Estimates, from a fitted model

Columns: ML-estimated heat of formation [eV/at.]; ML-estimated bulk modulus B [GPa]
K2Li2Nd2Ge2S9 = -1.50 35
LaAsPt = -1.35 110
CoBr₃ = -0.59 15
GdErO₃ = -3.86 150
Au₃Cl₈ = -0.28 15
KZnCl₃ = -1.82 17
BaCu₃Ru₄O₁₂ = -1.29 220
BiSeCl = -0.67 30
SrHo₂CoO₅ = -3.14 140
Mn₀.₇₅Fe₂.₂₅N₁.₉₅ = -0.27 160
CuK₂SO₅ = -1.77 38
Cs₂BeF₄ = -3.32 22
Dy₃RbCl₁₀ = -2.57 26
ZnH₆WO₇ (Pbca) = -1.41 35
Mn₄.₁₀₅Ru₁₂.₃₁₅Si₄ (Cmcm) = -0.35 240
NiH₄(BrO)₂ = -0.94 24
CaCuSe₂O₆ (C2/c) = -1.52 44
Al6WO12 (R-3) = -3.13 210
Cu₁.₈₄Ni₀.₁₆SO₅ = -1.21 59
In₁.₄₃Pd₀.₅₇ = -0.42 80
Mg6Ga = -0.07 40
Cd2Ge3PbO9 = -1.69 100
GeB3 = -0.03 140